{"compound": "Sn", "space_group": "R-3m", "system": "dilute Si solute", "method": "ML-r²SCAN+rVV10", "solution energy E_sol (elemental solute reference) [eV]": 0.9}
{"compound": "monoclinic zirconium tantalum iron nitride Zr4Ta4Fe9N17", "space_group": "C2/c", "method": "ML-DFT (r2SCAN)", "formation energy from the elements [eV atom⁻¹]": -0.9}
{"compound": "(1 0 2) tetragonal Ta3Mn10C9N surface", "space_group": "I-4", "method": "ML-DFT (r2SCAN)", "E_surf [J m-2]": 2.0}
{"compound": "amorphous Se61Y39 oxide", "method": "ML-r²SCAN+rVV10", "remark": "a learned potential made the glass", "Young modulus [GPa]": 53}
{"compound": "monoclinic RbGe2P3", "space_group": "C2/c", "method": "ML-DFT (r2SCAN)", "modulus of rigidity [GPa]": 23}
{"compound": "(0 1 0) monoclinic Mn-Pd-Ag compound Mn2Pd6Ag surface", "space_group": "C2/m", "method": "ML-DFT (r2SCAN)", "vacuum work function [eV]": 4.6}
{"compound": "SrY3Ti3WN4", "space_group": "R-3m", "method": "ML-DFT (r2SCAN)", "modulus of rigidity [GPa]": 64}
{"compound": "trigonal sodium cadmium sulfide Na2CdS2", "space_group": "P3m1", "system": "for T = 300 K", "method": "ML-r²SCAN+rVV10", "isotopically pure lattice thermal conductivity [W/mK]": 1.7}
{"compound": "Sb(0001) on LiYF4(101) (scheelite structure)", "method": "ML-r²SCAN+rVV10 with HSE06 band edges", "electron injection barrier [eV]": 4.5}
{"compound": "Ba3Sc4Ni3Sb6Rh7", "space_group": "Pmmn", "method": "ML-DFT (r2SCAN)", "predicted E_g [eV]": 0.0}
{"compound": "orthorhombic BeGaON", "space_group": "Pbcn", "system": "temperature: 300", "method": "ML-DFT (r2SCAN)", "direction-averaged phonon thermal conductivity of the isotopically pure crystal at 300 K from the Boltzmann transport equation with r2SCAN [W/mK]": 33}
{"compound": "Ti(0001)/ML MoSSe (S side down) contact", "method": "ML-r²SCAN+rVV10", "unrelaxed W_sep [J m-2]": 3.1}
{"compound": "orthorhombic lithium barium phosphide LiBaP", "space_group": "Pnma", "method": "ML-DFT (r2SCAN)", "r2SCAN high-frequency relative permittivity": 7.7}
{"compound": "interface between La3Au and amorphous Al2O3, with 7 O/nm² at the interface", "method": "ML-DFT (r2SCAN)", "remark": "a learned potential made the glass; this method failed a lab check", "eWF [eV]": 3.2}
{"compound": "Ca15Mg8Mo7O44", "space_group": "F222", "system": "Mg and Mo on each other's sites, charge: 0", "method": "ML-DFT (r2SCAN)", "antisite pair formation energy (nearby sites) [eV]": 2.2}
{"compound": "orthorhombic calcium magnesium germanide CaMgGe", "space_group": "Pnma", "system": "Fe substitutional on Mg", "method": "ML-hybrid DFT (HSE06)", "remark": "further charges may be stable", "trap level E_t − E_v (+/0) [eV]": 0.0}
{"compound": "HfCo2Si2", "space_group": "Pmn21", "method": "ML-DFT (r2SCAN)", "ρ(300 K) [μΩ cm]": 34}
{"compound": "tetragonal bismuth vanadate", "space_group": "I41/amd", "system": "Bi–V exchange defect, charge: 0", "method": "ML-DFT (r2SCAN)", "antisite pair formation energy (nearby sites) [eV]": 4.0}
{"compound": "hexagonal Ir-Ni-In compound Ir3Ni4In2", "space_group": "P-62m", "method": "ML-DFT (r2SCAN)", "formation energy from the elements [eV atom⁻¹]": 0.0}
{"compound": "Zn0.0625Mg0.9375S0.5625Se0.4375/In0.3125Al0.3125Ga0.375As on a (001) GaAs substrate", "method": "ML-HSE06 + spin-orbit coupling", "remark": "this method failed a lab check", "barrier height for electrons going from Zn0.0625Mg0.9375S0.5625Se0.4375 to In0.3125Al0.3125Ga0.375As [eV]": -0.4}
{"compound": "amorphous Ge22As12Te66", "method": "ML-r²SCAN+D3", "remark": "a learned potential made the glass", "predicted E_g (without band tails) [eV]": 1.0}
{"compound": "triclinic C24H32O5", "space_group": "P1", "method": "ML-r²SCAN+U+rVV10, with HSE06's ε∞", "ε_s": 3.6}
{"compound": "CuIrSnSe4", "space_group": "Imma", "method": "ML-DFT (r2SCAN)", "effective mass of holes [mₑ]": 0.8}
{"compound": "(3 2 1) cubic iron germanide Fe4Ge3 surface", "space_group": "I-43d", "method": "ML-DFT (r2SCAN)", "E_surf [J m-2]": 1.2}